According to ML-DFT (r2SCAN), HfNb4C4 in No. 51 has an estimated band gap of 0.00 eV.

According to ML-DFT (r2SCAN), SrPtAsO6 in No. 38 has an estimated band gap of 0.03 eV.

At the ML-DFT (r2SCAN) level, Ta5Cr2C5 in No. 139 shows an estimated band gap of 0.00 eV.

At the ML-DFT (r2SCAN) level, TiW3Si2 in No. 22 shows an estimated band gap of 0.00 eV.

At the ML-DFT (r2SCAN) level, Ti8RhPd3 in No. 123 shows an estimated band gap of 0.00 eV.

At the ML-r2SCAN+rVV10 level, Cs7Nb2TlO9 in P1 shows an estimated band gap of 3.60 eV.

According to ML-r2SCAN+rVV10, Ra6Mg2Pd5O15 in No. 147 has an estimated band gap of 0.67 eV.

At the ML-r2SCAN+rVV10 level, Cs2PtBrF5 in No. 107 shows an estimated band gap of 2.59 eV.

At the ML-DFT (r2SCAN) level, CuMnTiS4 in Imma shows an estimated band gap of 0.00 eV.

According to ML-r2SCAN+rVV10, PbLuO4 in No. 88 has an estimated band gap of 0.53 eV.

At the ML-r2SCAN+rVV10 level, Y6Al3O in Cmc21 shows an estimated band gap of 0.00 eV.

At the ML-DFT (r2SCAN) level, Cs2Y6Ge9 in No. 162 shows an estimated band gap of 0.00 eV.

At the ML-DFT (r2SCAN) level, CoRuRh2Ir4 in No. 10 shows an estimated band gap of 0.00 eV.

According to ML-DFT (r2SCAN), Cs2Bi3As3S11 in P21/m has an estimated band gap of 1.96 eV.

At the ML-DFT (r2SCAN) level, Y4Th14BeAl4Zn in No. 1 shows an estimated band gap of 0.00 eV.

According to ML-r2SCAN+U, MgV4Sb2(SiO4)6 in No. 5 has an estimated band gap of 1.34 eV.